Neural-network predictions for real and hypothetical materials (not first-principles results)

Calculations on MgCoO$_{2}$ (P3m1) with ML-DFT-HSE06 yield a predicted E$_{g}$ (direct) of 3.55 eV.
With ML-DFT-HSE06, we obtain for FeGe$_{4}$O$_{9}$ (P1) a predicted E$_{g}$ (direct) of 2.08 eV.
Calculations on GdH$_{2}$Cl (R-3m) with ML-r2SCAN+rVV10 yield a predicted E$_{g}$ (direct) of 1.97 eV.
With ML-r2SCAN+U, we obtain for Sr4Pu3O10 (C2/m) a predicted E$_{g}$ (direct) of 1.48 eV.